1. Bi2 Fr1 Pd2 (space group C2/m): ML-DFT (r2SCAN) density 8.9 g/cm³
2. Pd5Cu3 (space group Pbam): ML-DFT (r2SCAN) density 11 g/cm³